compound; space group; case; functional; result
Ba3Ga2Te6; C2/c; (11-1) surface; ML-r²SCAN+rVV10; direction-averaged surface stress (tensile positive) 0.19 N/m
rhombohedral Y3Ga3FeSn13Ir2; R3, No. 146; -; ML-DFT-r2SCAN; Young's modulus of elasticity 77 GPa
monoclinic CoCr(AsO4)2; P21/m, No. 11; -; ML-r²SCAN+U; fractional change in magnetic moment per fractional change in volume 0.12
monoclinic KH2; C2/m, No. 12; -; ML-r²SCAN+rVV10; predicted direct band gap with SOC 3.75 eV
orthorhombic SrAl2S4; Pnma, No. 62; -; ML-DFT-r2SCAN; universal elastic anisotropy index 0.31
hexagonal MnMoZn6; P-6m2, No. 187; -; ML-DFT-r2SCAN; Debye-averaged speed of sound 2.93 km s⁻¹
monoclinic InGa2AlO6; C2/c, No. 15; -; an ML model of an independent-particle absorption spectrum (r²SCAN, shifted to HSE06's gap); index of refraction n for 589 nm light 1.89
orthorhombic GaNpO4; Imma, No. 74; -; ML-DFT-r2SCAN; incompressibility K 164 GPa
monoclinic KMgGaF6; Cc, No. 9; -; ML-r²SCAN shifted to the HSE06 gap; Abbe number 108
tetragonal ScLa6Sn; P4/mmm, No. 123; -; ML-DFT-r2SCAN; ε″ (interband, 3 eV) 10.1
hexagonal Rb3B6H12S4Br; P63mc, No. 186; at T = 300 K; ML-DFT-r2SCAN; phonon thermal conductivity for a grain size of 100 nm 0.58 W/m-K
rhombohedral Ac7In24GaS48; R3, No. 146; -; ML-r²SCANh; theoretical density 5.16 g/cm³
hexagonal Cs2KAg3(CN)6; P63/mmc, No. 194; -; ML-DFT-r2SCAN; E_b (electron polaron) 81 meV
La6WSe5; C2/m; -; ML-DFT-r2SCAN; minimum plasma energy ħω_p 2.15 eV
hexagonal ScCr(CN)6; P63/mmc, No. 194; -; ML-DFT-r2SCAN; splitting of the top two valence bands 0.000 eV
orthorhombic KMnSi2; Pmma, No. 51; -; ML-DFT-r2SCAN; universal elastic anisotropy index 1.67
SrMgInGa3Cu4; I-4; -; ML-DFT-r2SCAN; percentage of solar radiation absorbed by an opaque slab 33.2 %
triclinic C17H23NO4; P1, No. 1; -; ML-r²SCAN shifted to the HSE06 gap; index of refraction n for 589 nm light 1.68
cubic ZnSe (110) grown on hexagonal Li3P (10-11), fit 3; -; -; ML-r²SCAN+rVV10 with HSE06 band edges; conduction band offset ΔE_c (positive if lower in Li3P) 0.05 eV
YRhNiO6; P-31c; -; ML-DFT-r2SCAN; predicted E_g (with SOC) 0.05 eV
NCo3Zn2; P-3m1; -; ML-DFT-r2SCAN; stiffness coefficient c11 329 GPa
K2TiTeO6; R3; at 300 K; ML-DFT-r2SCAN; v_median of heat-carrying phonons 3.07 km s⁻¹
Fr5Cs5Pa2Te10; P-1; -; ML-r²SCAN+rVV10; splitting of the top two valence bands 0.033 eV
triclinic C2Te3O7; P-1, No. 2; -; ML-DFT-r2SCAN; stiffness coefficient c13 15 GPa